Within ML-r2SCAN meta-GGA, orthorhombic ZrIn16Pb7O40 (Fmm2) is found to have a formation enthalpy of -1.60 eV/atom.